{"compound": "C10H14Cl2N8O3", "space_group": "P-1", "method": "ML-r2SCAN with spin–orbit coupling", "CB spin-splitting coefficient α [eV Å]": 0.0000}
{"compound": "O8 Rb3 Sn1 Tl3", "space_group": "R-3m", "method": "ML-r2SCAN with spin–orbit coupling", "CB spin-splitting coefficient α [eV Å]": 0.0000}
{"compound": "ordered Ba0.5Sr0.5La2O4", "space_group": "Fd-3m", "method": "ML-r2SCAN with spin–orbit coupling", "CB spin-splitting coefficient α [eV Å]": 0.0000}
{"compound": "Ag2 O5 S2", "space_group": "Imm2", "method": "ML-r2SCAN with spin–orbit coupling", "CB spin-splitting coefficient α [eV Å]": 0.0696}
{"compound": "C10H14N2O5", "space_group": "P-1", "method": "ML-r2SCAN with spin–orbit coupling", "CB spin-splitting coefficient α [eV Å]": 0.0000}
{"compound": "O12 Y4 Zr3", "space_group": "P-1", "method": "ML-r2SCAN with spin–orbit coupling", "CB spin-splitting coefficient α [eV Å]": 0.0000}
{"compound": "C7H12AgClN2O7Se", "space_group": "P-1", "method": "ML-r2SCAN with spin–orbit coupling", "CB spin-splitting coefficient α [eV Å]": 0.0000}
{"compound": "C14H16N2O4", "space_group": "P63", "method": "ML-r2SCAN with spin–orbit coupling", "CB spin-splitting coefficient α [eV Å]": 0.0011}